Estimated by a model fitted to DFT

R-3m Sr2NBr(10-14) on Pnma Sn2S3(101)
functional: surrogate r²SCAN+rVV10
W<sub>sep</sub>: 0.51 J/m2

CaGeN<sub>2</sub> (001) (I-42d)/Cu<sub>2</sub>ZnSnS<sub>4</sub> (100) (I-4)
functional: surrogate r²SCAN+rVV10
W<sub>sep</sub>: 1.57 J/m2

Gd<sub>2</sub>BiO<sub>2</sub> (101) (I4/mmm)/TiO<sub>2</sub> (100) (P4<sub>2</sub>/mnm)
functional: surrogate r²SCAN+rVV10
remark: this method failed a lab check: work of separation
W<sub>sep</sub>: 1.65 J/m2

Pmn21 Ag3AsS4(010) on C2/c YNbO4(22-1)
functional: surrogate r²SCAN+rVV10
W<sub>sep</sub>: 0.69 J/m2

Pm-3m ZrIr3(110) on P4/mmm NbIr(100)
functional: surrogate r²SCAN+rVV10
W<sub>sep</sub>: 7.29 J/m2

PtSi (100) (Pnma)/TaN (11-20) (P-62m)
functional: surrogate r²SCAN+rVV10
W<sub>sep</sub>: 1.98 J/m2

Pt<sub>2</sub>Si (100) (I4/mmm)/CaS (100) (Fm-3m)
functional: surrogate r²SCAN+rVV10
remark: this method failed a lab check: work of separation
W<sub>sep</sub>: 1.02 J/m2

As<sub>2</sub>Te<sub>3</sub> (001) (C2/m)/Ag<sub>2</sub>ZnSnS<sub>4</sub> (001) (I-42m)
functional: surrogate r²SCAN+rVV10
W<sub>sep</sub>: 0.48 J/m2

PtSn<sub>2</sub> (110) (Fm-3m)/VB<sub>2</sub> (10-12) (P6/mmm)
functional: surrogate r²SCAN+rVV10
W<sub>sep</sub>: 2.43 J/m2

Pd<sub>3</sub>Sn (110) (Pm-3m)/CaSnO<sub>3</sub> (100) (Pnma)
functional: surrogate r²SCAN+rVV10
remark: this method failed a lab check: work of separation
W<sub>sep</sub>: 1.72 J/m2

Nb<sub>2</sub>AlC (0001) (P6<sub>3</sub>/mmc)/Bi<sub>2</sub>GeO<sub>5</sub> (100) (Cmc2<sub>1</sub>)
functional: surrogate r²SCAN+rVV10
remark: this method failed a lab check: work of separation
W<sub>sep</sub>: 4 J/m2

Co(0001) on CaCO3(10−14) (calcite structure)
functional: surrogate r²SCAN+rVV10
remark: this method failed a lab check: a work of adhesion's change between two substrates
W<sub>sep</sub>: 0.72 J/m2

P4/mmm NbIr(110) on Fm-3m K2PdCl6(110)
functional: surrogate r²SCAN+rVV10
remark: this method failed a lab check: work of separation
W<sub>sep</sub>: 1.92 J/m2

Ti<sub>2</sub>AlC (0001) (P6<sub>3</sub>/mmc)/Sr<sub>3</sub>P<sub>2</sub>O<sub>8</sub> (0001) (R-3m)
functional: surrogate r²SCAN+rVV10
remark: this method failed a lab check: work of separation
W<sub>sep</sub>: 0.65 J/m2

Sc (0001) bonded to Ti-terminated aluminium diboride-type TiB<sub>2</sub> (0001)
functional: surrogate r²SCAN+rVV10
remark: this method has passed no lab check, and failed one on pairs that react
W<sub>sep</sub>: 3.45 J/m2

Pm-3m ScPt3(111) on Pm-3m SrHg(110)
functional: surrogate r²SCAN+rVV10
W<sub>sep</sub>: 2.4 J/m2

Ama2 Sr2GeSe4(100) on I222 Ag2BaSnS4(001)
functional: surrogate r²SCAN+rVV10
W<sub>sep</sub>: 0.43 J/m2

TbMg (100) (Pm-3m)/Ti<sub>2</sub>N (210) (P4<sub>2</sub>/mnm)
functional: surrogate r²SCAN+rVV10
W<sub>sep</sub>: 2.84 J/m2

Mo<sub>2</sub>N (001) (I4<sub>1</sub>/amd)/ScNiSb (100) (F-43m)
functional: surrogate r²SCAN+rVV10
remark: this method failed a lab check: work of separation
W<sub>sep</sub>: 2.69 J/m2

Co (0001) bonded to FeB-type TiSi (210)
functional: surrogate r²SCAN+rVV10
remark: this method has passed no lab check, and failed one on pairs that react
W<sub>sep</sub>: 3.77 J/m2

Pm-3m YPt3(110) on R-3 Ba2BiSbO6(01-12)
functional: surrogate r²SCAN+rVV10
remark: this method failed a lab check: work of separation
W<sub>sep</sub>: 1.66 J/m2

Ca<sub>3</sub>SnO (100) (Pm-3m)/OsSi (100) (P2<sub>1</sub>3)
functional: surrogate r²SCAN+rVV10
W<sub>sep</sub>: 2.03 J/m2

R-3 Mo3Te4(01-12) on Cc Cu2SiS3(010)
functional: surrogate r²SCAN+rVV10
remark: this method failed a lab check: work of separation
W<sub>sep</sub>: 0.47 J/m2

Ni<sub>3</sub>N (0001) (P6<sub>3</sub>22)/BeF<sub>2</sub> (10-11) (P3<sub>1</sub>21)
functional: surrogate r²SCAN+rVV10
remark: this method failed a lab check: work of separation
W<sub>sep</sub>: 0.71 J/m2

CoSi<sub>2</sub> (111) (Fm-3m)/MgSiAs<sub>2</sub> (110) (I-42d)
functional: surrogate r²SCAN+rVV10
remark: this method failed a lab check: work of separation
W<sub>sep</sub>: 1.51 J/m2

Ta<sub>3</sub>B<sub>2</sub> (100) (P4/mbm)/ZrB<sub>2</sub> (10-11) (P6/mmm)
functional: surrogate r²SCAN+rVV10
W<sub>sep</sub>: 4.28 J/m2

Pd<sub>13</sub>Te<sub>3</sub> (100) (Fd-3m)/TiPtSn (100) (F-43m)
functional: surrogate r²SCAN+rVV10
remark: this method failed a lab check: work of separation
W<sub>sep</sub>: 3.4 J/m2

Cu<sub>3</sub>Sn (100) (Pmmn)/Al<sub>2</sub>O<sub>3</sub> (0001) (R-3c)
functional: surrogate r²SCAN+rVV10
remark: this method failed a lab check: work of separation
W<sub>sep</sub>: 0.92 J/m2

P63/mmc MnAs(10-10) on P-4m2 AlInAs2(001) [zincblende (100)]
functional: surrogate r²SCAN+rVV10
remark: this method failed a lab check: work of separation
W<sub>sep</sub>: 0.88 J/m2

Pm-3n Nb3Pt(100) on Pnma YScO3(100)
functional: surrogate r²SCAN+rVV10
remark: this method failed a lab check: work of separation
W<sub>sep</sub>: 2.37 J/m2

BeSe (111)A (F-43m)/GaGeTe (0001) (R-3m)
functional: surrogate r²SCAN+rVV10
W<sub>sep</sub>: 0.28 J/m2

CaZn<sub>2</sub>P<sub>2</sub> (10-11) (P-3m1)/InSb (110) (F-43m)
functional: surrogate r²SCAN+rVV10
W<sub>sep</sub>: 0.39 J/m2